Formula & Symmetry & Theory & Remark & Result \\
\hline
film of PbI$_{2}$ (0001) on BaNiF$_{6}$ (11$\bar{2}$0) & - & ML-r2SCAN+rVV10 & this method failed a lab check & W$_{sep}$ 0.21 J/m2 \\
Y2Ni2Ga & P4/mbm & ML-r2SCAN meta-GGA & - & predicted electronic band gap 0.00 eV \\